amorphous As2O5 on monolayer WS2 by ML-r2SCAN with hybrid band edges (remark: a learned potential made the glass; this method failed a lab check) → CBO (As₂O₅ relative to WS₂) 0.04 eV